According to ML-RPBE, orthorhombic YRhMoO₆ (310) [Pna2₁, No. 33] has an adsorption energy of HCOO calculated with the RPBE functional of -1.46 eV. At the ML-RPBE level, the (110) surface of Ru2AgSn [F-43m] shows an adsorption energy of atomic carbon at the GGA-RPBE level of 1.79 eV. According to an ML model of the study of adsorption in HSE06+D4 (starting from r2SCAN's structures), cubic ScCo₄Au (111) [F-43m, No. 216] has an E_ads(H) from HSE06+D4 of -0.80 eV. According to ML-RPBE, trigonal Sr₂Bi₂O₅ (0001) [P-3, No. 147] has an adsorption energy of atomic hydrogen at the GGA-RPBE level of 0.63 eV.